Throughout this document, values are a machine-learned model's estimates of what the named functional would produce, not calculations or measurements. Some random noise has been added.

The predicted incremental binding energy (separate cluster and interstitial minus the combined complex, all neutral) for a dopant-vacancy complex of composition AsV in Ge with the Co_i defect attached, using surrogate HSE06 hybrid DFT, is 3.4 eV.
Modelling S on Ge's site next to W on Ge's site in diamond-cubic Ge (Fd-3m) with surrogate HSE06 hybrid DFT, one finds that the binding energy (positive if they attract) (between neutral defects) is about 1.8 eV.
Estimated total binding energy (neutral cluster relative to all its separate neutral parts, positive if bound) for a vacancy with one P and three Ga on neighbouring lattice sites in diamond-cubic Ge (surrogate HSE06 hybrid DFT): 3.2 eV.
Entry for the complex formed by a B interstitial defect and a Pt interstitial defect in zincblende Si0.5Ge0.5 (ordered alloy): surrogate HSE06 hybrid DFT E_bind (positive if bound) for neutral defects = 1.24 eV.
For Nb_{Ge}–Cuᵢ in zinc-blende SiGe (ordered alloy), the E_bind for neutral defects (energy released on pairing) at the surrogate HSE06 hybrid DFT level of theory is 0.99 eV.
Turning to F at an interstitial site held at the Al3V cluster in Si-I (remark: all defects neutral), the surrogate HSE06 hybrid DFT incremental interstitial binding energy amounts to 3.2 eV.
Estimated pairing energy for neutral pair from neutral constituents (isolated defects minus complex) for the V_{Ge}–Be_{Ge} center in zinc blende Si0.5Ge0.5 (F-43m, ordered alloy) (surrogate HSE06 hybrid DFT): -0.02 eV.
Note that the surrogate HSE06 hybrid DFT binding energy (isolated defects minus complex) for neutral defects for a Hf atom occupying a Ge lattice site adjacent to a C atom occupying a Ge lattice site in zinc-blende SiGe (an ordered alloy) is 0.3 eV.
Surrogate HSE06 hybrid DFT puts the association energy (> 0 is attractive) for neutral pair from neutral constituents for N on Ge's site next to interstitial Mn in zinc-blende SiGe (F-43m, an ordered alloy) at about 1.8 eV.
Based on surrogate HSE06 hybrid DFT, the interstitial trapping energy for the defect in diamond cubic silicon (#227) made by adding a single Au interstitial to a cluster of two N substituted next to a vacancy (remark: all defects neutral) is estimated at 3.91 eV.
Q: What is the surrogate HSE06 hybrid DFT complex binding energy (energy released on pairing) for neutral pair from neutral constituents for the Sb_Ge–Ru_i center in zinc-blende Si0.5Ge0.5 (an ordered alloy)? A: about 0.2 eV.
Next is La on Si's site next to Se on Si's site in diamond cubic Si (Fd-3m), where surrogate HSE06 hybrid DFT puts the Eb (isolated defects minus complex) for neutral defects at 2.64 eV.
For the E_b (isolated defects minus complex) for neutral defects for interstitial C next to interstitial Zr in zinc-blende SiGe (F-43m, an ordered alloy), the surrogate HSE06 hybrid DFT value is 1.7 eV.
Here the E_bind (positive if bound) for neutral pair from neutral constituents for Ba on Si's site next to interstitial Al in diamond cubic Si (Fd-3m) is given by surrogate HSE06 hybrid DFT as 2.99 eV.
With surrogate HSE06 hybrid DFT, the pairing energy for neutral pair from neutral constituents (> 0 is attractive) for the (Nb_Si–Ta_i) defect complex in zinc-blende GeSi (an ordered alloy) is about 1.6 eV.
Checked the surrogate HSE06 hybrid DFT Eb for neutral pair from neutral constituents (energy cost of separating the pair) for a pair made of substitutional Ni on the Ge site and substitutional In on the Si site in zinc-blende Si0.5Ge0.5 (No. 216, compositionally ordered alloy) and got about 0.9 eV.
